Machine-learning estimates, not calculations

Q: What does ML-hybrid DFT (HSE06) give for Ag on Si's site next to In on Si's site in diamond cubic Si (Fd-3m)?
A: The binding energy (positive if they attract) (between neutral defects) is 1.4 eV.

Q: What does ML-predicted hybrid DFT (HSE06) give for Be on Ga's site next to Mo on Ga's site in wurtzite GaN (P63mc)?
A: The binding energy (positive if they attract) (Be_Ga(-1) + Mo_Ga(+1) → Be_Ga–Mo_Ga(0)) is 0.58 eV.

Q: What does ML-hybrid DFT (HSE06) give for a vacancy–Ti defect pair (V(B)–Ti(B)) in c-boron nitride?
A: The binding energy (positive if they attract) (Ti_B(+1) + v_B(-1) → Ti_B–v_B(0)) is 2.47 eV.

Task: estimate the ML-estimated hybrid DFT (HSE06) result for As on O's site next to Si on O's site in rutile SnO2 (P42/mnm).
Answer: binding energy (positive if they attract) (Fermi level at mid-gap) 2.28 eV

Task: estimate the surrogate hybrid DFT (HSE06) result for an O–Li defect pair (O(i)–Li(Al)) in wurtzite aluminum nitride (P63mc, no. 186) (remark: shallow levels aren't counted).
Answer: transition level above valence band (+2/+1) 0.27 eV

Task: estimate the ML-estimated hybrid DFT (HSE06) result for a Si–Li defect pair (Si(i)–Li(Si)) in quartz (silicon dioxide) (P3221, no. 154) (remark: shallow levels aren't counted).
Answer: transition level above valence band (0/-1) 3.89 eV

Task: estimate the surrogate hybrid DFT (HSE06) result for a W–Ca defect pair (W(Zr)–Ca(Zr)) in monoclinic zirconium dioxide (remark: shallow levels aren't counted).
Answer: transition level above valence band (-2/-3) 5.19 eV

Task: estimate the ML-predicted hybrid DFT (HSE06) result for As on Ge's site next to Au on Ge's site in diamond-cubic Ge (Fd-3m).
Answer: binding energy (positive if they attract) (As_Ge(+1) + Au_Ge(-2) → As_Ge–Au_Ge(-1)) 0.89 eV

Task: estimate the ML-hybrid DFT (HSE06) result for In on Y's site next to Si on Y's site in cubic Y2O3 (Ia-3).
Answer: binding energy (positive if they attract) (In_Y(0) + Si_Y(+2) → In_Y–Si_Y(+2)) 0.4 eV

Q: What does estimated hybrid DFT (HSE06) give for a Sr–Ge defect pair (Sr(Al)–Ge(Al)) in α-aluminum oxide (R-3c, no. 167) (remark: shallow levels aren't counted)?
A: The transition level above valence band (0/-2) is 6.05 eV.

Task: estimate the surrogate hybrid DFT (HSE06) result for a vacancy–Li defect pair (V(Si)–Li(Si)) in beta-silicon nitride.
Answer: binding energy (positive if they attract) (Li_Si(-3) + v_Si(-4) → Li_Si–v_Si(-7)) -3.28 eV

Task: estimate the ML-estimated hybrid DFT (HSE06) result for a F–C defect pair (F(i)–C(Sn)) in romarchite (stannous oxide) (remark: shallow levels aren't counted).
Answer: transition level above valence band (+1/0) 0.51 eV

Q: What does ML-DFT (r2SCAN) give for Au interstitial migration in wurtzite beryllia (q=-1)?
A: The migration barrier is 1.04 eV.

Q: What does surrogate hybrid DFT (HSE06) give for an O–Lu defect pair (O(C)–Lu(Si)) in 4H-silicon carbide?
A: The binding energy (positive if they attract) (Lu_Si(-1) + O_C(0) → Lu_Si–O_C(-1)) is 1.93 eV.

Q: What does ML-estimated hybrid DFT (HSE06) give for a H–Cu defect pair (H(i)–Cu(i)) in monoclinic hafnia?
A: The binding energy (positive if they attract) (between neutral defects) is 3.17 eV.

Task: estimate the ML-estimated hybrid DFT (HSE06) result for Mo on B's site next to interstitial Cu in cubic BAs (F-43m).
Answer: binding energy (positive if they attract) (Mo_B(0) + Cu_i(-1) → Mo_B–Cu_i(-1)) 0.94 eV

Task: estimate the estimated hybrid DFT (HSE06) result for a La–Fe defect pair (La(Zn)–Fe(Zn)) in IGZO (P2/m, no. 10) (an ordered alloy) (remark: shallow levels aren't counted).
Answer: transition level above valence band (+2/+1) 1.79 eV

Task: estimate the ML-predicted hybrid DFT (HSE06) result for an Y–Mg defect pair (Y(La)–Mg(Al)) in rhombohedral LAO.
Answer: binding energy (positive if they attract) (between neutral defects) 0.14 eV

Task: estimate the ML-predicted DFT (r2SCAN) result for Sb interstitial migration in zinc-blende ZnSe (q=-1).
Answer: migration barrier 0.73 eV

Task: estimate the ML-estimated hybrid DFT (HSE06) result for Ba on La's site next to Zr on La's site in hexagonal La2O3 (P-3m1) (remark: shallow levels aren't counted).
Answer: transition level above valence band (0/-1) 4.87 eV

Task: estimate the ML-estimated hybrid DFT (HSE06) result for Sc on Ga's site next to Zn on Ga's site in beta-Ga2O3 (C2/m).
Answer: binding energy (positive if they attract) (Sc_Ga(0) + Zn_Ga(-1) → Sc_Ga–Zn_Ga(-1)) 0.06 eV

Q: What does ML-predicted hybrid DFT (HSE06) give for a C–As defect pair (C(Ge)–As(Si)) in zinc-blende Si0.5Ge0.5 (an ordered alloy) (remark: shallow levels aren't counted)?
A: The transition level above valence band (0/-1) is 0.91 eV.

Task: estimate the ML-predicted hybrid DFT (HSE06) result for a Na–Mg defect pair (Na(Hf)–Mg(Hf)) in hafnon (hafnium orthosilicate) (remark: shallow levels aren't counted).
Answer: transition level above valence band (-2/-3) 1.63 eV

Task: estimate the surrogate hybrid DFT (HSE06) result for a Cl–vacancy defect pair (Cl(i)–V(Ga)) in zinc-blende gallium(III) phosphide (F-43m, no. 216).
Answer: binding energy (positive if they attract) (v_Ga(-2) + Cl_i(+1) → v_Ga–Cl_i(-1)) 2.42 eV